Surrogate-model predictions

{"compound": "o-HfO2", "space_group": "Pca21", "system": "Be_i–Co_i center", "method": "ML-estimated HSE06 hybrid DFT", "remark": "shallow levels aren't counted", "(3+/+) level's depth below the conduction band minimum [eV]": 2.04}